Rough figures, taken from calculations and perturbed at random

{"compound": "alpha-quartz SiO2", "system": "nearest-neighbour pair of Al at a site normally held by Si and F at a site normally held by O", "method": "approximate HSE06", "ε(0/-2) referenced to the valence band edge [eV]": 6.74}
{"compound": "2H-MoS2", "system": "V_Mo vacancy beside Ta at a Mo site", "method": "approximate HSE06", "ε(-1/-2) above the valence band maximum [eV]": 0.56}
{"compound": "ZrSiO4", "space_group": "I41/amd", "system": "F on O's site next to a vacancy of O", "method": "approximate HSE06", "ε(+1/-1) referenced to the valence band edge [eV]": 5.59}
{"compound": "θ-Al2O3", "system": "substitutional Ga on the Al site directly beside the N-on-O substitution", "method": "approximate HSE06", "thermodynamic 0/-1 level above the valence band [eV]": 2.75}
{"compound": "polar orthorhombic HfO2", "system": "Mg on Hf's site next to interstitial H", "method": "approximate HSE06", "(-1/-3) level measured from the valence band maximum [eV]": 4.11}
{"compound": "B4 ZnO", "system": "first-neighbour pair formed by the In_Zn substitutional defect and the Sn_Zn substitutional defect", "method": "approximate HSE06", "transition level above valence band (+3/+2) [eV]": 2.49}
{"compound": "wurtzite AlN", "space_group": "P63mc", "system": "Li_Al-Ti_Al complex", "method": "approximate HSE06", "E(+1/0) − E_VBM [eV]": 0.55}
{"compound": "rhombohedral LaAlO3", "space_group": "R-3c", "system": "O vacancy and the N_O substitutional defect side by side", "method": "approximate HSE06", "+2/+1 level, VBM-referenced [eV]": 1.98}